Estimated by a model fitted to DFT

Within ML-predicted HSE06, the first-neighbour pair formed by Zr on the Ga sublattice and one Ca atom in place of a host Ga atom in cubic GaAs is found to have an energy gain upon Ca_Ga(-1) + Zr_Ga(+1) → Ca_Ga–Zr_Ga(0) of 0.3 eV.
A single Se atom replacing Si next to the H_i defect in diamond cubic Si was studied in ML-estimated HSE06, where its neutral-state association energy equals 1.68 eV.
The Lu_Hf substitutional defect as a nearest neighbour of a single Be atom replacing Hf in monoclinic HfO2 was studied in ML-predicted HSE06, where its neutral complex dissociation energy equals 1.33 eV.
Within estimated HSE06, Mg on Si's site next to interstitial Si in α-quartz SiO2 is found to have an energy lowering upon pairing, Mg_Si(-1) + Si_i(+2) → Mg_Si–Si_i(+1) of 5.35 eV.
A C_i interstitial beside a phosphorus atom occupying a nitrogen site in hexagonal GaN was studied in estimated HSE06, where its energy released by the reaction P_N(0) + C_i(-1) → P_N–C_i(-1) equals 0.36 eV.
A complex of aluminum on the silicon site and vanadium on the carbon site in 4H-silicon carbide in P6₃mc, No. 186 was studied in ML-estimated HSE, where its pair binding energy (positive means attraction) for Al_{Si}′ + vanadium_{C}× ⇌ (Al_{Si}–vanadium_{C})′ equals 0.16 eV.